Within ML-r2SCAN, the (100) surface of Ac2CrN4 (Pnma) is found to have a position of filled surface states above the valence band edge of 0.32 eV. Mg2Rh3Sb3Sc (R3m) was studied in ML-r2SCAN, where its color coordinate L* equals 69.